Values estimated by a neural network.

We ran ML-HSE06 with spin–orbit coupling on In0.25Al0.3125Ga0.4375As/CdS0.4375Se0.5625 on InP(001) (remark: this method failed a lab check) and found that its hole barrier from the first layer into the second is 0.90 eV. When GaAs0.5Sb0.5/Hg0.5625Zn0.4375Se on In0.25Al0.75As(001) is calculated with ML-HSE06 with spin–orbit coupling (remark: this method failed a lab check), the hole barrier from the first layer into the second is 0.78 eV. We ran ML-HSE06 with spin–orbit coupling on the Si$_{0.75}$Ge$_{0.125}$Sn$_{0.125}$/Ge heterojunction on Si(001) (remark: this method failed a lab check) and found that its hole barrier from the first layer into the second is -0.45 eV. We ran ML-HSE06 with spin–orbit coupling on Si0.34375Ge0.65625/Al0.5625Ga0.4375As0.0625P0.9375 on GaAs(001) (remark: this method failed a lab check) and found that its hole barrier from the first layer into the second is 0.93 eV.